Surrogate-model predictions

baddeleyite-type hafnium(IV) oxide, Li-W pair (Li_i–W_Hf)
functional: ML-estimated HSE
binding energy (positive if they attract) (W_Hf(+2) + Li_i(+1) → W_Hf–Li_i(+3)): -0.2 eV

monoclinic gallium sesquioxide, Zn-Sr pair (Zn_Ga–Sr_Ga)
functional: ML-estimated HSE
binding energy (positive if they attract) (Sr_Ga(0) + Zn_Ga(0) → Sr_Ga–Zn_Ga(0)): 0.56 eV

indium gallium zinc oxide in P2/m, #10, K-Al pair (K_Ga–Al_Ga), alloy in an ordered configuration
functional: ML-predicted HSE
binding energy (positive if they attract) (Al_Ga(0) + K_Ga(-2) → Al_Ga–K_Ga(-2)): 0.11 eV

c-elemental silicon, N-Zn pair (N_i–Zn_Si)
functional: ML-estimated HSE
binding energy (positive if they attract) (Zn_Si(-1) + N_i(+1) → Zn_Si–N_i(0)): 1.55 eV

α-aluminum(III) oxide in R-3c, #167, K-K pair (K_i–K_Al)
functional: ML-estimated HSE
binding energy (positive if they attract) (Fermi level at mid-gap): 1.3 eV

bixbyite In2O3 in Ia-3, Re on In's site next to interstitial vanadium (V, which isn't a vacancy)
functional: ML-HSE
binding energy (positive if they attract) (Re_In(+1) + vanadium_i(+2) → Re_In–vanadium_i(+3)): -0.26 eV

4H-carborundum, Cu-vacancy pair (Cu_i–V_Si)
functional: surrogate HSE
binding energy (positive if they attract) (Fermi level at mid-gap): 3 eV

wurtzite GaN in P63mc, interstitial Fe next to interstitial H
functional: ML-predicted HSE
binding energy (positive if they attract) (Fermi level at mid-gap): -0.12 eV

zinc-blende GaAs in F-43m, Al on Ga's site next to Be on Ga's site
functional: surrogate HSE
binding energy (positive if they attract) (between neutral defects): -0.02 eV

tetragonal strontium titanium trioxide in I4/mcm, #140, Re-Lu pair (Re_Sr–Lu_Sr)
functional: ML-estimated HSE
binding energy (positive if they attract) (Lu_Sr(+1) + Re_Sr(0) → Lu_Sr–Re_Sr(+1)): -0.02 eV

wurtzite aluminium nitride in P6_3mc, #186, Mn-Ge pair (Mn_Al–Ge_Al)
functional: surrogate HSE
binding energy (positive if they attract) (between neutral defects): 3.54 eV

monoclinic zirconium(IV) oxide in P2_1/c, #14, Cr-Mo pair (Cr_i–Mo_Zr)
functional: surrogate HSE
binding energy (positive if they attract) (between neutral defects): 0.66 eV

alpha-quartz silicon(IV) oxide in P3_221, #154, Ga-Cu pair (Ga_Si–Cu_Si)
functional: surrogate HSE
binding energy (positive if they attract) (Cu_Si(-2) + Ga_Si(-1) → Cu_Si–Ga_Si(-3)): -1.32 eV

cubic scandium sesquioxide in Ia-3, #206, Cl-Ge pair (Cl_i–Ge_Sc)
functional: ML-HSE
binding energy (positive if they attract) (Ge_Sc(-1) + Cl_i(-1) → Ge_Sc–Cl_i(-2)): 0.54 eV

tungstenite (tungsten(IV) sulfide) in P6_3/mmc, #194, Hf-C pair (Hf_W–C_W)
functional: surrogate HSE
binding energy (positive if they attract) (C_W(-1) + Hf_W(-1) → C_W–Hf_W(-2)): 0.61 eV

zinc-blende Si0.5Ge0.5, O-As pair (O_Si–As_Si), alloy in an ordered configuration
functional: surrogate HSE
binding energy (positive if they attract) (As_Si(+1) + O_Si(-1) → As_Si–O_Si(0)): 0.61 eV

wurtzite beryllium monoxide, W-Mg pair (W_Be–Mg_Be)
functional: surrogate HSE
binding energy (positive if they attract) (Mg_Be(-2) + W_Be(-2) → Mg_Be–W_Be(-4)): 0.29 eV

cubic yttrium sesquioxide, Zn-Ge pair (Zn_Y–Ge_Y)
functional: ML-predicted HSE
binding energy (positive if they attract) (Fermi level at the conduction band's bottom): -0.91 eV

fluorite CeO2, Ag on Ce's site next to Ge on Ce's site
functional: ML-estimated HSE
binding energy (positive if they attract) (Ag_Ce(-3) + Ge_Ce(0) → Ag_Ce–Ge_Ce(-3)): 0.51 eV

wurtzite zinc monoxide in P6_3mc, #186, Hf-Fe pair (Hf_Zn–Fe_Zn)
functional: ML-estimated HSE
binding energy (positive if they attract) (Fe_Zn(0) + Hf_Zn(+2) → Fe_Zn–Hf_Zn(+2)): 0.2 eV

zirconium(IV) silicate in I4_1/amd, #141, Mn-La pair (Mn_Zr–La_Zr)
functional: estimated HSE
binding energy (positive if they attract) (La_Zr(-1) + Mn_Zr(-2) → La_Zr–Mn_Zr(-3)): -0.49 eV

α-quartz germanium(IV) oxide in P3_121, #152, vacancy-Zn pair (V_O–Zn_Ge)
functional: ML-estimated HSE
binding energy (positive if they attract) (Zn_Ge(0) + v_O(+2) → Zn_Ge–v_O(+2)): 1.65 eV

cassiterite (tin(IV) oxide), Zn-B pair (Zn_Sn–B_Sn)
functional: surrogate HSE
binding energy (positive if they attract) (B_Sn(0) + Zn_Sn(+1) → B_Sn–Zn_Sn(+1)): 1.35 eV

HfZrO4 in Pc, B on Zr's site next to Ga on Hf's site, an ordered alloy
functional: ML-HSE
binding energy (positive if they attract) (Fermi level at the host's own trapped hole's level): 0.79 eV